A fitted model's guesses for real and hypothetical materials (not simulated directly).

tetragonal C₁₂O₁₂BBrCdN₈ (#85) by ML-r2SCAN+rVV10 => CB1–CB2 separation 0.01 eV